Estimates for ideal, clean interfaces

With ML-predicted r2SCAN+rVV10, we obtain for Pm-3m TiRe(110) on R-3 BiI3(01-12) (remark: this method failed a lab check: work of separation) a work per unit area to separate the interface into two free surfaces of 2.12 J m⁻².
With ML-predicted r2SCAN+rVV10, we obtain for I4/mcm Hf2Si(001) on Pm-3m YPt3(100) a work per unit area to separate the interface into two free surfaces of 6.14 J m⁻².
Calculations on the RbLuSe2(10-14) (R-3m)/sodium bromide (110) (Fm-3m) interface with ML-predicted r2SCAN+rVV10 yield a work per unit area to separate the interface into two free surfaces of 0.4 J m⁻².
With ML-predicted r2SCAN+rVV10, we obtain for the copper(I) iodide (110) (F-43m)/LaSb5O12(10-14) (R-3m) interface a work per unit area to separate the interface into two free surfaces of 0.67 J m⁻².